Estimated by a model fitted to DFT

Compound & Symmetry & Case & Theory & Association energy (Ba_{Hf} (q = -2) + P_{Hf} (q = +1) ⇌ (Ba_{Hf}–P_{Hf}) (q = -1), positive means attraction) [eV] \\
\hline
monoclinic HfO2 & P21/c & Ba on Hf's site next to P on Hf's site & surrogate HSE06 & 1.6 \\